Calculated results with some random noise added

approximate hybrid DFT (HSE06) run on HfZrO4 [Pc], La on Zr's site next to Y on Zr's site, an ordered alloy finished: binding energy (positive if they attract) (between neutral defects) = 0.15 eV
approximate hybrid DFT (HSE06) run on β-Ga2O3 [C2/m], F on O's site next to Hf on Ga's site finished: binding energy (positive if they attract) (F_O(+1) + Hf_Ga(+1) → F_O–Hf_Ga(+2)) = -1.03 eV
approximate hybrid DFT (HSE06) run on gallium nitride (GaN), S-Sc pair (SN–ScGa) finished: binding energy (positive if they attract) (between neutral defects) = 0.52 eV
approximate hybrid DFT (HSE06) run on α-Al2O3 [R-3c], N on O's site next to Si on Al's site finished: binding energy (positive if they attract) (N_O(-1) + Si_Al(-1) → N_O–Si_Al(-2)) = 1.2 eV
approximate hybrid DFT (HSE06) run on baddeleyite (zirconia), N-Y pair (NO–YZr) finished: binding energy (positive if they attract) (N_O(+4) + Y_Zr(-1) → N_O–Y_Zr(+3)) = 1.01 eV
approximate hybrid DFT (HSE06) run on molybdenite (molybdenum disulfide) [P63/mmc], P-vacancy pair (PS–VS) (remark: P_S–v_S(-3) has its parts in two layers) finished: binding energy (positive if they attract) (Fermi level at the conduction band's bottom) = -0.3 eV
approximate hybrid DFT (HSE06) run on InGaZnO4 [P2/m], Al on Zn's site next to N on O's site, an ordered alloy (remark: Al_Zn–N_O(+5) has rearranged away from the named sites; Al_Zn–N_O(+5) may not be converged; the host may rearrange around Al_Zn–N_O(+5); N_O(+5) may not be converged) finished: binding energy (positive if they attract) (Fermi level at the valence band's top) = -2.07 eV
approximate hybrid DFT (HSE06) run on monoclinic hafnium oxide, La-vacancy pair (LaHf–VO) finished: binding energy (positive if they attract) (La_Hf(-1) + v_O(+1) → La_Hf–v_O(0)) = 1.12 eV
approximate hybrid DFT (HSE06) run on aluminum nitride (AlN), C-Y pair (CN–YAl) (remark: C_N–Y_Al(+4) may not be converged; C_N(+5) may not be converged) finished: binding energy (positive if they attract) (Fermi level at the valence band's top) = 0.88 eV
approximate hybrid DFT (HSE06) run on α-quartz silica [P3221], Hf-vacancy pair (HfSi–VO) (remark: Hf_Si–v_O(+2) may not be converged) finished: binding energy (positive if they attract) (Fermi level at the valence band's top) = 2.04 eV
approximate hybrid DFT (HSE06) run on rutile SnO2 [P42/mnm], Sb on Sn's site next to Zn on Sn's site finished: binding energy (positive if they attract) (between neutral defects) = 2.77 eV
approximate hybrid DFT (HSE06) run on 4H-SiC [P63mc], Mg on Si's site next to O on C's site finished: binding energy (positive if they attract) (Mg_Si(-1) + O_C(+2) → Mg_Si–O_C(+1)) = 2.55 eV